Every entry in this file is a machine-learned estimate of what the listed functional would return, not a calculated or measured result. Some random noise has been added.

The ML-estimated r2SCAN+rVV10 number for the relaxed separation work of the Ag (001)/molybdenum disilicide-structured WSi2 (001) interface after the addition of nitrogen at 0.18 monolayer coverage (remark: this method has passed no lab check, and failed one on pairs that react) is about 2.2 J/m2.
For a single tantalum interstitial at the junction of amorphous Sc0.8Y0.2O1.5 and Si (001) (remark: an idealized interface; a learned potential made the glass), the segregation energy (energy change on moving the dopant from inside the semiconductor to its most stable interface site) expected from ML-estimated r2SCAN is -0.1 eV.
Within the ML-estimated HSE06 approximation, the interstitial binding energy (relative to the existing neutral cluster and a distant neutral interstitial, positive if bound) for molybdenum at an interstitial site added to a monovacancy with four Te substituted in its first shell in Ge takes the value 0.9 eV.
Density functional theory with ML-estimated r2SCAN puts the segregation energy (negative when the best interface site is more stable than a site inside the semiconductor) for one selenium atom in place of a host Si atom at an interface site in the Ti3Cu4 (relaxed from COD 1525233)/Si (110) stack (remark: an idealized interface) at -2.78 eV.
Entry for the interface between CuPd (110) and anti-anatase-structured Mo2N (001) containing 5.5 atoms of chlorine per square nanometre (remark: this method has passed no lab check, and failed one on pairs that react): ML-estimated r2SCAN+rVV10 relaxed work of separation (cost per unit area of detaching the film, with the impurity on the more favourable face) = about 0.6 J/m2.
Question: For a single chlorine interstitial at the interface between Pt2Si and Si (110) (remark: an idealized interface), what is the segregation energy (minimum dopant energy over interface sites minus its energy within the semiconductor) in ML-estimated r2SCAN? Answer: -3.2 eV.
Modelling a Nb interstitial adjacent to a Hf substitutional on Al in alpha-aluminum oxide (R-3c) with ML-estimated HSE06, one finds that the pair binding energy for neutral defects (positive if bound) is 1.1 eV.
For Cu on Ge's site next to In on Ge's site in zinc-blende SiGe (F-43m, an ordered alloy), the pair binding energy (positive = bound) for neutral defects expected from ML-estimated HSE06 is 0.4 eV.
In the case of a defect pair of an interstitial tungsten atom and substitutional palladium on the calcium site in fluorite CaF2, the binding energy (positive if they attract) (between neutral defects) from ML-estimated HSE06 is 3.7 eV.
